Neural-network predictions for materials that may not exist (not first-principles results)

PrCdAsO (P4/nmm) by ML-r²SCAN => κ_L (avg., isotopically pure, 300 K, r2SCAN-BTE) 4.3 W m⁻¹ K⁻¹
film of Au(001) on KCl(110) by ML-r2SCAN+rVV10 (remark: this method failed a lab check) => ideal work of separation (W_sep) 0.45 J m-2
amorphous Co80Ta9C7Y4 by ML-r²SCAN (remark: a learned potential made the glass; the modulus is about 15% above a fully relaxed glass's) => modulus of elasticity 148 GPa
Nb16CuP4C8Al8 (R3m), (01-15) surface by ML-RPBE => RPBE-calculated adsorption energy E_ads for CO -1.68 eV
film of Cu(001) on BaF2(110) by ML-r2SCAN+rVV10 (remark: this method failed a lab check) => ideal work of separation (W_sep) 0.42 J m-2
NiAl on a Si(100) substrate by ML-r2SCAN with HSE06 band edges (remark: this method failed a lab check) => Φ_Bn 0.49 eV
Na15CaHfZn12Au16 (Cmmm) by ML-r²SCAN => modulus of elasticity in shear 17.6 GPa
NbPO5 (P4_2/m) by ML-r²SCAN => formation energy per atom -2.58 eV atom⁻¹